ML-HSE06 predicts that Li2SnBS4 [Pc, #7] has a predicted E_gap of 2.0 eV.

ML-DD-RSH-CAM with spin-orbit coupling gives Li3TaTe4 [P-43m, #215] a predicted E_gap of 3.2 eV.